At the ML-r2SCAN+rVV10 with HSE06 band edges level, the 3C-Ag(111)/low-pressure Mg3BN3(10-12) interface (remark: this method failed a lab check) shows an electron Schottky barrier of 1.08 eV. At the ML-r2SCAN+rVV10 level, a two-layer Pd2TlSe3 slab (remark: this method failed a lab check) shows a work of adhesion (W_ad) of 0.526 J m-2. At the ML model of a dielectric-dependent hybrid+SOC level, the SrSnO3–SrxPb1−xTiO3 (x = 0.5) heterointerface on a (001) KTaO3 substrate (remark: this method failed a lab check) shows a valence band offset ΔE_v (positive if lower in Sr0.5Pb0.5TiO3) of -1.69 eV. According to ML-r²SCAN, the CrFe/a-Al2O3 interface, with 7 interfacial O atoms per nm² (remark: a learned potential made the glass) has a work of adhesion W_ad for rigid separation of 1.83 J m-2. At the ML-r²SCAN level, Zr2InZn6 (space group Immm, #71) shows a shear elastic modulus of 54 GPa. According to ML-r²SCAN, a pair of Cu_Ag and Ag_Cu antisite defects in CuAgCr4Se8 (space group F-43m, #216) (charge: 0) has a ΔE for site exchange of a nearby atom pair of 0.04 eV. At the ML-r²SCAN level, Dy2Ir2In (space group P4/mbm, #127) shows a bulk modulus B of 119 GPa. According to ML-r2SCAN+rVV10, glassy S52Te40Si8 (remark: a learned potential made the glass) has a formation energy relative to the pure elements of -0.08 eV atom⁻¹. According to ML-r²SCAN, the a-SiO2/a-HfO2 interface with Ag–Y oxide interlayer (cation ratio 50:50) (remark: a learned potential made the glass; this method failed a lab check; the HfO2 is largely crystalline) has a gate threshold voltage shift of -0.855 V. At the ML-r²SCAN level, Ca2Mg2Ti3O10 (space group C2, #5) (temp. 300 K) shows an isotopically pure κ_ph of 3.8 W/m·K. At the ML-r²SCAN level, Na2Cd3SnO6 (space group C2/m, #12) shows a CBM effective mass of 0.256 m_e. According to ML-r2SCAN+U, Ac2ZnMnO6 (space group Fm-3m) has a CBM effective mass of 0.79 m_e. At the ML-r2SCAN+rVV10 with HSE06 band edges level, the cubic TiC(100)/tetragonal GeS2(100) interface, lattice match 2 (remark: this method failed a lab check) shows an electron Schottky barrier of 0.24 eV. According to ML-r2SCAN+rVV10, C4H21NO6 (space group I4/m, #87) has a CBM effective mass of 0.78 m_e. According to ML-r2SCAN+rVV10, a TiC(100) contact to monolayer TiS3 has a work of adhesion W_adh for rigid separation of 0.50 J m-2. At the ML-r2SCAN+rVV10 level, glassy Te51Zn29Ga20 (remark: a learned potential made the glass) shows a density (d) of 5.40 g/cm^3. According to an ML model of a dielectric-dependent hybrid+SOC, the AgSbO3–CaSnxTi1−xO3 (x = 0.25) heterointerface on a (001) BaSn0.5Ti0.5O3 substrate (remark: this method failed a lab check) has a valence band offset ΔE_v (positive if lower in CaSn0.25Ti0.75O3) of 0.66 eV. At the ML-r²SCAN level, Cs4K2SnO5 (space group I4mm) shows a CBM effective mass of 0.45 m_e. According to ML-r²SCAN, glassy Al0.39Zr0.33La0.28O1.4N0.17 (remark: a learned potential made the glass) has an ε_s of 19.0. At the ML-r²SCAN level, the (11-20) facet of Fe3Rh3Si2 (space group R3m, #160) shows a surface energy of 1.92 J m-2. According to ML-r²SCAN, NaBaFeH6 (space group F-43m) (remark: without LO-TO splitting) has a highest optical phonon frequency at Γ of 1774 1/cm. According to ML-r2SCAN on a learned potential's paths, Au diffusing interstitially in Be2AuAlO4 (space group P-3m1, #164) (ion charge: 2, path: the easiest) has an E_m of 0.46 eV. At the ML-r²SCAN level, HfCoRhSn (space group F-43m, #216) shows a shear elastic modulus of 78 GPa. At the ML-r²SCAN level, the (001) facet of La3AuO (space group P4mm, #99) shows an E_vac − E_F of 2.52 eV.